Machine-learning estimates, not calculations

2H-molybdenum disulphide (P63/mmc), complex of F on the S site and Re on the Mo site
functional: surrogate HSE
Eb (positive if bound) for F_{S} (q = 0) + Re_{Mo} (q = 0) ⇌ (F_{S}-Re_{Mo}) (q = 0): 0.39 eV

monoclinic ZrO2 (P21/c), N on O's site next to a vacancy of Zr
functional: surrogate HSE
Eb (positive if bound) for neutral pair from neutral constituents: 4.47 eV

rhombohedral perovskite LAO, complex of Si on the Al site and Sn on the Al site
functional: ML-HSE
Eb (positive if bound) for Si_{Al} (q = +1) + Sn_{Al} (q = 0) ⇌ (Si_{Al}-Sn_{Al}) (q = +1): 0.09 eV

α-quartz germania (P3121), complex of Mg on the Ge site and Ti on the Ge site
functional: ML-HSE
remark: shallow levels aren't counted
(−/2−) level relative to the valence band maximum: 3.14 eV

w-aluminum nitride, complex of C on the Al site and Mn on the Al site
functional: estimated HSE
Eb (positive if bound) for C_{Al} (q = +1) + Mn_{Al} (q = 0) ⇌ (C_{Al}-Mn_{Al}) (q = +1): 0.49 eV

wurtzite gallium nitride (P63mc), complex of O on the N site and interstitial Cr
functional: ML-estimated HSE
remark: shallow levels aren't counted
(2+/+) level relative to the valence band maximum: 1.93 eV

cubic yttria (Ia-3), complex of Be on the Y site and Mg on the Y site
functional: estimated HSE
remark: shallow levels aren't counted
(+/0) level relative to the valence band maximum: 1.08 eV

2H-WSe2 (P63/mmc), Mg on W's site next to Ta on W's site
functional: ML-estimated HSE
remark: shallow levels aren't counted
(3−/4−) level relative to the valence band maximum: 1.45 eV

zircon-type hafnium silicate, complex of S on the O site and Sn on the Si site
functional: ML-predicted HSE
Eb (positive if bound) for neutral pair from neutral constituents: 0.47 eV

bixbyite scandia, complex of As on the O site and the O self-interstitial
functional: ML-predicted HSE
Eb (positive if bound) for As_{O} (q = +1) + O_{i} (q = 0) ⇌ (As_{O}-O_{i}) (q = +1): 3.8 eV

h-boron nitride (P63/mmc), complex of La on the B site and a B vacancy
functional: surrogate HSE
remark: shallow levels aren't counted
(−/2−) level relative to the valence band maximum: 4.03 eV

alpha-quartz SiO2 (P3221), Hf on Si's site next to interstitial vanadium (V, which isn't a vacancy)
functional: surrogate HSE
Eb (positive if bound) for Hf_{Si} (q = 0) + vanadium_{i} (q = -1) ⇌ (Hf_{Si}-vanadium_{i}) (q = -1): 1.02 eV